| compound | symmetry | functional | predicted band gap [eV] |
|---|---|---|---|
| Zr4CN6 | #38 | ML-GGA-PBEsol | 0.04 |